Machine-learning estimates, not calculations

Calculations on diffusion of interstitial N in zircon-type ZrSiO₄ (I4₁/amd, #141) (singly negative) with ML-DFT-r2SCAN yield a migration barrier of 1.21 eV.
With ML-predicted DFT-r2SCAN, we obtain for the Ti–vacancy pair moving on the Cd sublattice in cadmium telluride (doubly negative) a migration barrier of 1.36 eV.
Calculations on diffusion of interstitial Ta in aluminum nitride (singly positive) with ML-estimated DFT-r2SCAN yield a migration barrier of 2.07 eV.
Calculations on the Hf–vacancy pair moving on the C sublattice in 4H-silicon carbide (P6₃mc, #186) (net charge 0) with ML-DFT-r2SCAN yield a migration barrier of 4.9 eV.
With ML-estimated DFT-HSE06, we obtain for the Ti–vacancy pair moving on the B sublattice in zinc-blende boron arsenide (F-43m, #216) (singly positive) a migration barrier of 4.15 eV.
With ML-DFT-r2SCAN, we obtain for vanadium migration by the interstitial mechanism in Y3Al5O12 (Ia-3d) (garnet, charge +2) a migration barrier of 1.21 eV.
With estimated DFT-r2SCAN, we obtain for diffusion of interstitial N in θ-alumina (C2/m, #12) (triply positive) a migration barrier of 1.21 eV.
With ML-DFT-r2SCAN, we obtain for diffusion of interstitial B in tetragonal zirconia (P4₂/nmc, #137) (singly positive) a migration barrier of 1.44 eV.